Crystal, Space group, Theory, Result
cubic Sm4TaGa6Al6, Im-3m, "ML-r²SCAN, quasi-harmonic to first order", r²SCAN orientation-averaged coefficient of linear thermal expansion at 300 K 13.2 ppm/K
rhombohedral Cu2Si4Sn6Ir3Pd21, R3m, "ML-r²SCAN, quasi-harmonic to first order", r²SCAN orientation-averaged coefficient of linear thermal expansion at 300 K 12.2 ppm/K
tetragonal Cu2BeSiTe4, I-42m, "ML-r²SCAN+rVV10, quasi-harmonic to first order", r²SCAN orientation-averaged coefficient of linear thermal expansion at 300 K 8.8 ppm/K
cubic CdAl2S4, Fd-3m, "ML-r²SCAN, quasi-harmonic to first order", r²SCAN orientation-averaged coefficient of linear thermal expansion at 300 K 7.8 ppm/K
MgSc2O4, Pnma, ML-r2SCAN, average linear thermal expansion coefficient at 300 K 11.0 ppm/K
Sm5Co2Ga, I4/mcm, "ML-r²SCAN, quasi-harmonic to first order", r²SCAN orientation-averaged coefficient of linear thermal expansion at 300 K 14.5 ppm/K
orthorhombic Ag6InSn, Pmmm, "ML-r²SCAN, quasi-harmonic to first order", r²SCAN orientation-averaged coefficient of linear thermal expansion at 300 K 23.1 ppm/K
orthorhombic ScVCoB6, Pmma, "ML-r²SCAN, quasi-harmonic to first order", r²SCAN orientation-averaged coefficient of linear thermal expansion at 300 K 6.3 ppm/K
tetragonal Ti2Fe2Bi4O13, I4/mcm, "ML-r²SCAN, quasi-harmonic to first order", r²SCAN orientation-averaged coefficient of linear thermal expansion at 300 K 10.7 ppm/K
monoclinic K3Y2ScS6, C2, ML-r²SCAN+rVV10, average linear thermal expansion coefficient at 300 K 14.5 ppm/K
LuN, F-43m, ML-r2SCAN, average linear thermal expansion coefficient at 300 K 2.8 ppm/K
AgCoSe2, P21/m, "ML-r²SCAN, quasi-harmonic to first order", r²SCAN orientation-averaged coefficient of linear thermal expansion at 300 K 10.0 ppm/K
tetragonal B2TeO6, P42/mnm, "ML-r²SCAN, quasi-harmonic to first order", r²SCAN orientation-averaged coefficient of linear thermal expansion at 300 K 4.7 ppm/K
Ge3Te2PbO12, P-4m2, "ML-r²SCAN, quasi-harmonic to first order", r²SCAN orientation-averaged coefficient of linear thermal expansion at 300 K 5.6 ppm/K
orthorhombic Sc2WN4, Pmma, "ML-r²SCAN, quasi-harmonic to first order", r²SCAN orientation-averaged coefficient of linear thermal expansion at 300 K 5.7 ppm/K
Na6BeO4, C2/c, "ML-r²SCAN, quasi-harmonic to first order", r²SCAN orientation-averaged coefficient of linear thermal expansion at 300 K 21.4 ppm/K
orthorhombic MnCuB, Cmcm, ML-r2SCAN, average linear thermal expansion coefficient at 300 K 12.7 ppm/K
hexagonal LuMgCu, P-62m, "ML-r²SCAN, quasi-harmonic to first order", r²SCAN orientation-averaged coefficient of linear thermal expansion at 300 K 14.7 ppm/K
cubic ZrFe4Mn, F-43m, "ML-r²SCAN, quasi-harmonic to first order", r²SCAN orientation-averaged coefficient of linear thermal expansion at 300 K 11.7 ppm/K
rhombohedral Sc2CBi, R-3m, "ML-r²SCAN, quasi-harmonic to first order", r²SCAN orientation-averaged coefficient of linear thermal expansion at 300 K 10.1 ppm/K
YPd9In2, P4/mmm, "ML-r²SCAN, quasi-harmonic to first order", r²SCAN orientation-averaged coefficient of linear thermal expansion at 300 K 13.2 ppm/K
HgCr2S4, C2/m, ML-r²SCAN+rVV10, average linear thermal expansion coefficient at 300 K 11.2 ppm/K
Mo3CrC3, Pmmn, "ML-r²SCAN, quasi-harmonic to first order", r²SCAN orientation-averaged coefficient of linear thermal expansion at 300 K 5.4 ppm/K
orthorhombic ordered GaHg0.5Cd0.5, Fdd2, "ML-r²SCAN, quasi-harmonic to first order", r²SCAN orientation-averaged coefficient of linear thermal expansion at 300 K 24.7 ppm/K
orthorhombic Cu2Ag6Zn3Si2, Pmma, "ML-r²SCAN, quasi-harmonic to first order", r²SCAN orientation-averaged coefficient of linear thermal expansion at 300 K 20.5 ppm/K
tetragonal Sn2Si, I4/mcm, "ML-r²SCAN, quasi-harmonic to first order", r²SCAN orientation-averaged coefficient of linear thermal expansion at 300 K 10.1 ppm/K
orthorhombic Y3TiO6, Cmmm, ML-r²SCAN+U, average linear thermal expansion coefficient at 300 K 7.6 ppm/K
Ca3Tl3SbGe2O14, P321, ML-r2SCAN, average linear thermal expansion coefficient at 300 K 9.2 ppm/K
orthorhombic Mn3Si, Pmn21, "ML-r²SCAN, quasi-harmonic to first order", r²SCAN orientation-averaged coefficient of linear thermal expansion at 300 K 15.0 ppm/K
Ge14B3W11, P6222, ML-r2SCAN, average linear thermal expansion coefficient at 300 K 7.7 ppm/K
Nb2Mo2NO, P42/mmc, ML-r2SCAN, average linear thermal expansion coefficient at 300 K 5.8 ppm/K
orthorhombic RaSr15Zn3O19, Cmmm, ML-r2SCAN, average linear thermal expansion coefficient at 300 K 12.9 ppm/K